Rough figures, taken from calculations and perturbed at random

Calculations on interstitial H next to interstitial N in monoclinic HfO2 with approximate HSE06 (remark: H_i–N_i can rearrange into a lower defect) yield a +3/+2 charge-state transition energy above the VBM of 2.09 eV.